Output of a DFT surrogate for materials that may not exist (not calculations)

Calculations on Ca$_{3}$Mg$_{2}$Rh (C2/c) with ML-r²SCAN, quasi-harmonic to first order yield a r²SCAN orientation-averaged coefficient of linear thermal expansion at 300 K of 16.4 10⁻⁶/K.

Calculations on Cr$_{3}$Si$_{2}$ (P4/mbm) with ML-DFT (r2SCAN) yield an average linear thermal expansivity at T = 300 K of 11.8 10⁻⁶/K.

With ML-r²SCAN, quasi-harmonic to first order, we obtain for Zr$_{2}$Fe$_{4}$Ni$_{8}$As$_{7}$ (Immm) a r²SCAN orientation-averaged coefficient of linear thermal expansion at 300 K of 13.5 10⁻⁶/K.

Calculations on AlS$_{3}$O$_{9}$Cl$_{3}$ (P$\bar{1}$) with ML-r²SCAN, quasi-harmonic to first order yield a r²SCAN orientation-averaged coefficient of linear thermal expansion at 300 K of 25.1 10⁻⁶/K.

With ML-DFT (r2SCAN), we obtain for HfSnO4 (I41/a) an average linear thermal expansivity at T = 300 K of 6.8 10⁻⁶/K.

Calculations on Sr6PN2 (R-3) with ML-r²SCAN, quasi-harmonic to first order yield a r²SCAN orientation-averaged coefficient of linear thermal expansion at 300 K of 13.5 10⁻⁶/K.

With ML-r²SCAN, quasi-harmonic to first order, we obtain for Ca6Hf6FePt5Pb2 (P4/mmm) a r²SCAN orientation-averaged coefficient of linear thermal expansion at 300 K of 11.0 10⁻⁶/K.

With ML-r²SCAN, quasi-harmonic to first order, we obtain for MnNb$_{6}$V$_{3}$Zn$_{3}$Ir$_{5}$ (P$\bar{4}$m2) a r²SCAN orientation-averaged coefficient of linear thermal expansion at 300 K of 7.1 10⁻⁶/K.